# Neural-network predictions for real and hypothetical materials (not calculations)

formula, symmetry, system, functional, result
Zr₂PdNi₃Si₄, P-4m2, -, ML-r²SCAN, bulk-to-shear modulus ratio 2.37
Nb₂O₅(001) (C2/c)/La₄Ti₃O₁₂(0001) (R-3) stack, -, -, ML-r2SCAN+rVV10, shortest distance across the interface 2.06 Å
SrIrHo₅, P4/mmm, -, ML-r²SCAN, "abs. cross section per particle volume (small sphere in water, 700–1350 nm) 6.54 μm²/μm³"
InMo₃N₅, C222₁, -, ML-r²SCAN, energy advantage of parallel spin alignment over the best alternative arrangement -5 meV per magnetic atom
RaSi7P10, P1, -, ML-r²SCAN, vibrational free energy F_vib at T = 50 K 55.8 meV atom⁻¹
KSr₂CuAs₂, P3m1, -, ML-r2SCAN with spin–orbit coupling, spin-splitting energy ΔE (VB) 0.03 meV
Ca2RhNpO6, P21/c, -, ML-r²SCAN, bulk modulus −V(∂P/∂V) 160 GPa
KZr2ReTe6Mo3S6, Imm2, at 300 K, ML-r2SCAN+rVV10, median group speed of heat-conducting phonon modes 1.92 km/s
BaFeSn3, I4mm, -, ML-r²SCAN, ρλ product along the least favorable axis 34.3 ×10⁻¹⁶ Ω m²
RbLaBeTe₃PSe, P-1, -, ML-r2SCAN+rVV10, crystallographic density D_x 4.80 g/cc
YPt2Ga, Pnma, -, ML-r²SCAN, tensile modulus 112 GPa
Ba3ScU2O9, Cm, -, ML-r2SCAN+rVV10, single-crystal elastic constant C66 59.7 GPa
WLiC, Pnma, -, ML-r²SCAN, single-crystal elastic constant C13 85 GPa
barium thiosilicate, Ama2, -, ML-r2SCAN+rVV10, vibrational free energy F_vib at T = 100 K 33.5 meV atom⁻¹
Ni2Pa3S8, P63, -, ML-HSE06, volume magnetization μ_0M 0.037 T
Tm₁₀Sc₅Al₉C₃, P3m1, -, ML-r²SCAN, lowest plasmon energy ħω_pl 14.1 eV
CrGa₅, Cmme, -, ML-r²SCAN, degree of spin polarization of the current 7 %
TaOs, Pm-3m, -, ML-r²SCAN, SOC-corrected formation energy -0.34 eV atom⁻¹
LaRh₂F₁₁, I4/mcm, -, ML-r²SCAN, effective mass of conduction electrons within the a–b plane 16.3 m_e
EuHf₂F₁₁, Ibam, -, ML-r2SCAN with spin–orbit coupling, electronic band gap at the r2SCAN+SOC level 1.06 eV
Pu₄Ta₂ZnRe₂O₁₈, P-1, at a temperature of 300 K, ML-r²SCAN, lattice thermal conductivity including grain-boundary scattering (100 nm grains) 2.70 W m-1 K-1
Cu₂HfTe₂S, P23, -, ML-r2SCAN with spin–orbit coupling, electronic band gap at the r2SCAN+SOC level 0.83 eV
strontium cobalt vanadate, R-3, -, ML-r2SCAN+U shifted to the HSE06 gap, V_d 17.9
Sr4Ca4Hf2Mn3O17, R-3, -, ML-r2SCAN+U, c-axis hole effective mass 1.45 m_e